Rough figures, taken from calculations and perturbed at random

## Sc2O3 (Ia-3), Al migration by the vacancy mechanism, bixbyite, on Sc's site, paired with a vacancy of Sc, charge -3
approximate DFT-r2SCAN results
3D migration barrier: 2.59 eV

## hexagonal boron nitride (P6_3/mmc, #194), germanium diffusing interstitially, q = +2
approximate DFT-r2SCAN results
migration barrier within the (0 0 1) plane: 0.72 eV

## β-gallia (C2/m, #12), calcium diffusing interstitially, q = +2
approximate DFT-r2SCAN results
[0 1 0] migration barrier: 0.71 eV

## rhombohedral yttrium oxyfluoride (R-3m, #166), zinc diffusing interstitially, q = +2
approximate DFT-HSE06 results
migration barrier within the (0 0 1) plane: 3.1 eV